The numbers that follow are not calculations or measurements: all are machine-learned estimates of what the specified method would give. Some random noise has been added.

The relaxed work of separation that surrogate r2SCAN+rVV10 assigns to an overlayer of Au(001) on W2B(101) (CuAl2 structure) with 10.5 atoms of B per square nanometre at the buried interface (remark: this method has passed no lab check, and failed one on pairs that react) is about 2.7 J/m2.
Applied to Ru(0001) on B-ended ZrB2(0001) (aluminium diboride structure) with H at a coverage of 2/3 ML where the two meet (remark: not checked against measurements), surrogate r2SCAN gives the relaxed work of separation (cost per unit area of detaching the film, with the impurity on the more favourable face) as about 1.4 J/m2.
In this work, the relaxed work of separation (impurity left on the energetically preferred surface) for the Rh(111)/LaPO4(010) (monazite structure) boundary decorated with O at an areal density of 8.1 nm^-2 (remark: this method failed a lab check: a work of adhesion's change between two substrates) at the surrogate r2SCAN+rVV10 level is 0.86 J/m2.
[surrogate r2SCAN] The relaxed work of separation for HfO2(001) (tetragonal zirconia structure) coated with Ta(110), with P impurities at 6.5e14 cm⁻² at the boundary (remark: not checked against measurements) is 0.10 J/m2.
Using surrogate r2SCAN+rVV10, we find that the relaxed work of separation (impurity left on the energetically preferred surface) for Ta(110) on Ti2N(111) (anti-rutile structure) with 1.2e15 atoms/cm² of F trapped beneath the film (remark: this method has passed no lab check, and failed one on pairs that react) is about 1.0 J/m².
Note that the surrogate r2SCAN+rVV10 relaxed separation work (lower of the values for leaving the impurity on the film or on the substrate) for the Au(111)-on-ZrO2(110) (polar orthorhombic hafnia structure) interface carrying 1.1e15 atoms/cm² of Cl (remark: this method failed a lab check: a work of adhesion's change between two substrates) is 1.08 J/m².
The work of separation obtained with surrogate r2SCAN+rVV10 for Ni(111) on corundum-type Ga2O3(0001) with 12.4 atoms/nm² of Si between them (remark: this method failed a lab check: a work of adhesion's change between two substrates) is 1.58 J/m².
System: YOF(0001) (rhombohedral oxyfluoride structure) coated with Mg(0001), with 5.8e14 S atoms per square centimetre at the boundary (remark: this method failed a lab check: a work of adhesion's change between two substrates); functional: surrogate r2SCAN+rVV10; work of adhesion (energy per area to part the interface into relaxed surfaces, leaving the impurity where the energy is lower): 0.5 J/m².
Property: work of separation; system: Co(0001) on delafossite-type PdCoO2(01-12) with a sheet density of 4.4e14 C atoms per cm² between them (remark: not checked against measurements); surrogate r2SCAN value: 2.2 J/m².
